Approximate values from a learned model for known or invented materials (not calculations)

Sc$_{2}$MoN$_{4}$ (space group P2/c) by ML-HSE06 => static dielectric constant 38.5
MgCoS$_{2}$ (space group Pmn2$_{1}$) by ML-r²SCAN and r²SCAN+rVV10 => static dielectric constant 8.2
Cs3Ca2Cl7 (space group I4/mmm) by ML-r²SCAN+U+rVV10 and HSE06 => static dielectric constant 7.2
Mg4Ni2Se3O3 (space group Pmna) by ML-r²SCAN+rVV10 and HSE06 => static dielectric constant 13.9
Ba$_{3}$Mn$_{4}$ZnGe$_{8}$O$_{24}$ (space group P-1) by ML-r²SCAN+U and HSE06 => static dielectric constant 10.3
Ba$_{4}$Nb$_{2}$O$_{9}$ (space group P6$_{3}$/m) by ML-r2SCAN => static dielectric constant 18.1
K14Na21P5O35 (space group P213) by ML-r2SCAN => static dielectric constant 7.9
Ba$_{6}$SeTe$_{5}$ (space group C2/m) by ML-r²SCAN and r²SCAN+rVV10 => static dielectric constant 11.6
Ca$_{2}$ScF$_{7}$ (space group P2$_{1}$/c) by ML-r2SCAN => static dielectric constant 9.1
AgBO$_{2}$ (space group P6$_{3}$/mmc) by ML-r2SCAN => static dielectric constant 7.5
CuLiP$_{2}$Se$_{6}$ (space group R3) by ML-r²SCAN and r²SCAN+rVV10 => static dielectric constant 10.7
BaPb$_{2}$IBr$_{5}$ (space group P4/nmm) by ML-r2SCAN => static dielectric constant 27.1
Ag2GeF6 (space group P-1) by ML-r2SCAN => static dielectric constant 7.4
Na$_{4}$Mn$_{3}$Fe$_{3}$V$_{2}$O$_{16}$ (space group P1) by ML-r²SCAN+U, with HSE06's ε∞ => static dielectric constant 13.8
BaSr7Zr4Zn4Te20 (space group P1) by ML-r2SCAN => static dielectric constant 20.4
NaErTe$_{2}$ (space group R-3m) by ML-r2SCAN => static dielectric constant 13.9
Tl$_{8}$TiO$_{6}$ (space group R-3) by ML-r²SCAN and r²SCAN+rVV10 => static dielectric constant 29.6
La$_{3}$Er$_{2}$TiCu$_{3}$S$_{11}$ (space group P-1) by ML-r2SCAN => static dielectric constant 23.9
Ag2ScRuO5 (space group Pnma) by ML-HSE06 => static dielectric constant 25.1
NiAuF$_{5}$ (space group P-1) by ML-r²SCAN and HSE06 => static dielectric constant 4.64
KLaTe$_{2}$ (space group Fd-3m) by ML-r²SCAN and r²SCAN+rVV10 => static dielectric constant 12.1
Sr2SbF (space group Fd-3m) by ML-r2SCAN => static dielectric constant 16.2
RbCuSe (space group Cmcm) by ML-r²SCAN and r²SCAN+rVV10 => static dielectric constant 6.24
CaGa$_{2}$O$_{4}$ (space group Pna2$_{1}$) by ML-r²SCANh => static dielectric constant 10.5